ML estimates for possibly hypothetical materials (not first-principles results).

KTl₂LaBr₆ (R3, no. 146)
functional: ML-r2SCAN+SOC
magnitude of the conduction-band spin splitting: 84.8 meV